Surrogate-model predictions

Pm-3m Ti3AlN(110) on Fm-3m ThSe(100)
functional: surrogate r2SCAN+rVV10
work of separation: 2.24 J/m2